Machine-learning estimates, not calculations

compound  space group  case  method  remark  result
zircon (ZrSiO₄)  -  substitutional Mg on the Si site adjacent to substitutional P on the Zr site (Mg_Si–P_Zr)  estimated DFT-HSE06  shallow levels aren't counted  (+/0) charge transition level above the VBM 1.36 eV
zinc oxide (ZnO)  -  substitutional Sc on the Zn site adjacent to substitutional Si on the O site (Sc_Zn–Si_O)  surrogate DFT-HSE06  shallow levels aren't counted  (3+/2+) charge transition level below the CBM 2.03 eV
rutile germanium dioxide  -  substitutional Ba on the Ge site adjacent to a Li interstitial (Ba_Ge–Liᵢ)  ML-predicted DFT-HSE06  shallow levels aren't counted  (2+/+) charge transition level above the VBM 0.26 eV
Si2N2O  Cmc21  Ca on Si's site next to Re on Si's site  ML-estimated DFT-HSE06  shallow levels aren't counted  (-/2-) charge transition level above the VBM 4.42 eV
zinc telluride (ZnTe)  -  H interstitial adjacent to a K interstitial (Hᵢ–Kᵢ)  ML-DFT-HSE06  -  binding energy (neutral pair from neutral constituents, positive if bound) 2.82 eV
4H-SiC  P63mc  B on Si's site next to Mg on Si's site  estimated DFT-HSE06  -  binding energy (B_Si⁰ + Mg_Si⁺ ⇌ (B_Si–Mg_Si)⁺, positive if bound) 0.71 eV
cubic yttrium oxide  -  substitutional Hf on the Y site adjacent to substitutional Li on the Y site (Hf_Y–Li_Y)  ML-predicted DFT-HSE06  -  binding energy (neutral pair from neutral constituents, positive if bound) 4.53 eV
rutile SnO2  P42/mnm  C on Sn's site next to interstitial Li  ML-DFT-HSE06  -  binding energy (neutral pair from neutral constituents, positive if bound) 0.88 eV
α-alumina  R3̄c, no. 167  substitutional F on the O site adjacent to an O antisite on the Al site (F_O–O_Al)  estimated DFT-HSE06  -  binding energy (F_O⁺ + O_Al³⁺ ⇌ (F_O–O_Al)⁴⁺, positive if bound) -0.05 eV
monoclinic IGZO (InGaZnO₄)  P2/m, no. 10  substitutional Sc on the In site adjacent to a N interstitial (Sc_In–Nᵢ), ordered alloy phase  estimated DFT-HSE06  -  binding energy (Sc_In⁰ + Nᵢ⁰ ⇌ (Sc_In–Nᵢ)⁰, positive if bound) 0.3 eV
β-Ga2O3  C2/m  Ca on Ga's site next to Sr on Ga's site  ML-DFT-HSE06  -  binding energy (Fermi energy at mid-gap, positive if bound) -0.37 eV
rhombohedral lithium tantalate  -  O-vacancy-assisted migration of O-site S, q = +2  ML-predicted DFT-HSE06  -  migration barrier 2.08 eV
c-indium oxide  -  substitutional Be on the In site adjacent to substitutional Zr on the In site (Be_In–Zr_In)  ML-predicted DFT-HSE06  -  binding energy (Be_In⁺ + Zr_In⁺ ⇌ (Be_In–Zr_In)²⁺, positive if bound) -0.06 eV
monoclinic hafnium oxide  -  substitutional Li on the Hf site adjacent to a N interstitial (Li_Hf–Nᵢ)  estimated DFT-HSE06  -  binding energy (Fermi level at the host's own trapped hole's level, positive if bound) 1.93 eV
gallium arsenide (GaAs)  -  substitutional S on the As site adjacent to a Cu interstitial (S_As–Cuᵢ)  ML-estimated DFT-HSE06  -  binding energy (S_As⁺ + Cuᵢ⁺ ⇌ (S_As–Cuᵢ)²⁺, positive if bound) -0.3 eV
α-quartz silica  P3₂21, no. 154  Fe interstitial adjacent to a K interstitial (Feᵢ–Kᵢ)  estimated DFT-HSE06  shallow levels aren't counted  (2+/+) charge transition level below the CBM 4.63 eV
silicon (Si)  -  Fe interstitial adjacent to a vanadium interstitial  surrogate DFT-HSE06  shallow levels aren't counted  (2+/+) charge transition level above the VBM 0.31 eV
2H-molybdenum disulfide  P6₃/mmc, no. 194  substitutional Sr on the Mo site adjacent to a Cr interstitial (Sr_Mo–Crᵢ)  surrogate DFT-HSE06  shallow levels aren't counted  (+/0) charge transition level above the VBM 0.06 eV
tetragonal hafnium silicate (HfSiO₄)  I4₁/amd, no. 141  substitutional Cd on the Si site adjacent to substitutional Ti on the Hf site (Cd_Si–Ti_Hf)  surrogate DFT-HSE06  -  binding energy (Cd_Si²⁻ + Ti_Hf⁻ ⇌ (Cd_Si–Ti_Hf)³⁻, positive if bound) -0.42 eV
m-zirconia  -  substitutional Mg on the Zr site adjacent to an O interstitial (Mg_Zr–Oᵢ)  ML-DFT-HSE06  -  binding energy (Mg_Zr²⁻ + Oᵢ⁰ ⇌ (Mg_Zr–Oᵢ)²⁻, positive if bound) 0.47 eV
rhombohedral perovskite lanthanum aluminate  -  Al vacancy adjacent to a Li interstitial (V_Al–Liᵢ)  ML-predicted DFT-HSE06  -  binding energy (V_Al⁰ + Liᵢ⁺ ⇌ (V_Al–Liᵢ)⁺, positive if bound) 1.57 eV
cubic Sc2O3  Ia-3  F on O's site next to Fe on Sc's site  ML-predicted DFT-HSE06  shallow levels aren't counted  (0/-) charge transition level below the CBM 0.6 eV
magnesium oxide (MgO)  -  O-vacancy-assisted migration of O-site Cl, q = +3  ML-DFT-HSE06  -  migration barrier 2.25 eV
cubic carbon (C)  Fd3̄m, no. 227  substitutional Be adjacent to a N interstitial (Be_C–Nᵢ)  ML-predicted DFT-HSE06  shallow levels aren't counted  (2+/+) charge transition level below the CBM 4.75 eV